Surrogate-model predictions

## Pm-3m NiAl(110) on P4132 Mo3Al2C(110)
ML-predicted r2SCAN+rVV10 results
work per unit area to separate the interface into two free surfaces: 3.41 J m⁻²

## R-3m Sb(0001) grown on I-42d CuPN<sub>2</sub>(110)
ML-predicted r2SCAN+rVV10 results
remark: this method failed a lab check: work of separation
work per unit area to separate the interface into two free surfaces: 0.7 J m⁻²

## Pm-3m TaIr<sub>3</sub>(100) grown on P6<sub>3</sub>/mmc Mo<sub>2</sub>GaC(0001)
ML-predicted r2SCAN+rVV10 results
work per unit area to separate the interface into two free surfaces: 6.43 J m⁻²

## Pm-3m Ti<sub>3</sub>AlC(111) grown on Fm-3m TbTe(100)
ML-predicted r2SCAN+rVV10 results
work per unit area to separate the interface into two free surfaces: 1.89 J m⁻²